ML-r²SCAN gives amorphous Mg47Si23Al21Ti9 oxide (remark: a learned potential made the glass) a predicted band gap including tail states of 3.51 eV.
ML-r²SCAN predicts that amorphous Si36Y33Ti31 oxynitride with 12% N (remark: a learned potential made the glass) has a predicted band gap including tail states of 2.73 eV.
ML-r2SCAN+D3 gives amorphous germanium-silicon-tellurium (12 at.% Ge, 9 at.% Si and 79 at.% Te) (remark: a learned potential made the glass) a predicted gap without tail states of 1.00 eV.
ML-HSE06 predicts that amorphous Si24.4Al12O57.2N6.4 (remark: a learned potential made the glass) has a predicted band gap including tail states of 5.08 eV.